{"formula": "IrZnZr2", "sg": "#38", "xc": "ML-r2SCAN", "absorption cross section per particle volume (C_abs/V) for a small sphere immersed in water, 400 to 700 nm [μm²/μm³]": 15.3}
{"formula": "La2Rh4Si4Zn", "sg": "#52", "xc": "ML-r2SCAN", "absorption cross section per particle volume (C_abs/V) for a small sphere immersed in water, 400 to 700 nm [μm²/μm³]": 16.3}
{"formula": "Co3Te2", "sg": "#63", "xc": "ML-r2SCAN", "absorption cross section per particle volume (C_abs/V) for a small sphere immersed in water, 400 to 700 nm [μm²/μm³]": 16.8}
{"formula": "Co2IrZn", "sg": "#63", "xc": "ML-r2SCAN", "absorption cross section per particle volume (C_abs/V) for a small sphere immersed in water, 400 to 700 nm [μm²/μm³]": 12.5}
{"formula": "AgIn8Pt6", "sg": "#148", "xc": "ML-r2SCAN", "absorption cross section per particle volume (C_abs/V) for a small sphere immersed in water, 400 to 700 nm [μm²/μm³]": 16.0}
{"formula": "AuBiGaMg", "sg": "#99", "xc": "ML-r2SCAN", "absorption cross section per particle volume (C_abs/V) for a small sphere immersed in water, 400 to 700 nm [μm²/μm³]": 10.0}
{"formula": "In3Pd2SnSr2Zr2", "sg": "#6", "xc": "ML-r2SCAN", "absorption cross section per particle volume (C_abs/V) for a small sphere immersed in water, 400 to 700 nm [μm²/μm³]": 16.1}
{"formula": "CaGe2Mg", "sg": "#123", "xc": "ML-r2SCAN", "absorption cross section per particle volume (C_abs/V) for a small sphere immersed in water, 400 to 700 nm [μm²/μm³]": 23.7}